Estimated by a model fitted to DFT

According to ML-estimated r²SCAN+rVV10, Rb₂Se(110) on CuGaSe₂(110) has a work of separation of 0.71 J m-2.
At the ML-estimated r²SCAN+rVV10 level, YPd₃(100) on SrPd₂(110) shows a work of separation of 2.65 J m-2.
According to ML-estimated r²SCAN+rVV10, InP(110) on AlWO₄(20-1) has a work of separation of 0.56 J m-2.
According to ML-estimated r²SCAN+rVV10, P4/mbm Hf3Ge2(100) on I-42d AgInSe2(110) (remark: this method failed a lab check: work of separation) has a work of separation of 2.33 J m-2.
At the ML-estimated r²SCAN+rVV10 level, CuBr(110) on KBiS₂(10-14) shows a work of separation of 0.4 J m-2.
According to ML-estimated r²SCAN+rVV10, F-43m GaP(110) on Fm-3m Mg2Si(110) has a work of separation of 1.18 J m-2.
According to ML-estimated r²SCAN+rVV10, Fm-3m Cu(111) on I4/m Nb5Se4(110) has a work of separation of 1.71 J m-2.
According to ML-estimated r²SCAN+rVV10, MnS(100) on NaCl(100) has a work of separation of 0.34 J m-2.
At the ML-estimated r²SCAN+rVV10 level, Cd(0001) on Na₂O(111) (remark: this method failed a lab check: a work of adhesion's change between two substrates) shows a work of separation of 0.49 J m-2.
At the ML-estimated r²SCAN+rVV10 level, MoSi₂(101) on MoGe₂(001) shows a work of separation of 3.3 J m-2.
At the ML-estimated r²SCAN+rVV10 level, I4/mmm Ba2PbO4(001) on P4/nmm BaZrN2(001) shows a work of separation of 1.59 J m-2.
At the ML-estimated r²SCAN+rVV10 level, Tl₂PtCl₆(100) on SrS(100) shows a work of separation of 0.32 J m-2.
According to ML-estimated r²SCAN+rVV10, Ta(110) on Sr₃V₂O₈(0001) (remark: this method failed a lab check: work of separation) has a work of separation of 1.17 J m-2.
According to ML-estimated r²SCAN+rVV10, Co(0001) on MgF2(110) (rutile structure) (remark: this method failed a lab check: a work of adhesion's change between two substrates) has a work of separation of 0.64 J m-2.
At the ML-estimated r²SCAN+rVV10 level, Er(10-10) on SrPd₂(100) shows a work of separation of 2.95 J m-2.
At the ML-estimated r²SCAN+rVV10 level, AgMg(110) on Si-terminated CoSi(111) (remark: this method has passed no lab check, and failed one on pairs that react) shows a work of separation of 2.52 J m-2.
At the ML-estimated r²SCAN+rVV10 level, Cu₂CdSnTe₄(101) on FeP₂(001) shows a work of separation of 1.42 J m-2.
According to ML-estimated r²SCAN+rVV10, Cu(110) on KTbS₂(10-14) (remark: this method failed a lab check: work of separation) has a work of separation of 1.23 J m-2.
According to ML-estimated r²SCAN+rVV10, P63/mmc Zn(0001) on I-42d AgGaSe2(110) (remark: this method failed a lab check: work of separation) has a work of separation of 0.59 J m-2.
According to ML-estimated r²SCAN+rVV10, MnAl(001) on Te₂SO₇(010) (remark: this method failed a lab check: work of separation) has a work of separation of 1.27 J m-2.
According to ML-estimated r²SCAN+rVV10, Al(001) on AlN(11−20) (remark: this method failed its lab check) has a work of separation of 1.98 J m-2.
According to ML-estimated r²SCAN+rVV10, I4/mcm Fe2B(001) on Fd-3m Ge(100) (remark: this method failed a lab check: work of separation) has a work of separation of 2.51 J m-2.
According to ML-estimated r²SCAN+rVV10, NiAs(10-10) on cubic CdSe(100) (remark: this method failed a lab check: work of separation) has a work of separation of 0.48 J m-2.
According to ML-estimated r²SCAN+rVV10, Pd₇Se₂(001) on Rb₂S(110) (remark: this method failed a lab check: work of separation) has a work of separation of 0.91 J m-2.
According to ML-estimated r²SCAN+rVV10, RuAl(110) on CdF₂(110) (remark: this method failed a lab check: a work of adhesion's change between two substrates) has a work of separation of 1.57 J m-2.
According to ML-estimated r²SCAN+rVV10, YAg(100) on Ta₂B(001) has a work of separation of 3.38 J m-2.
According to ML-estimated r²SCAN+rVV10, DyNiSb(100) on NaRhO₂(10-14) has a work of separation of 2.24 J m-2.
According to ML-estimated r²SCAN+rVV10, Fm-3m HfB12(110) on Pm-3n Nb3Sn(110) has a work of separation of 6.09 J m-2.
At the ML-estimated r²SCAN+rVV10 level, P42/mnm MoO2(100) on Pm-3m Pd3Sn(111) shows a work of separation of 1.1 J m-2.
At the ML-estimated r²SCAN+rVV10 level, Nb₅N₆(10-10) on ZrB₁₂(100) shows a work of separation of 4.01 J m-2.
According to ML-estimated r²SCAN+rVV10, WSe₂(0001) on Ca₂PI(0001) has a work of separation of 0.17 J m-2.
According to ML-estimated r²SCAN+rVV10, BeTe(110) on IrF₃(10-14) has a work of separation of 2.27 J m-2.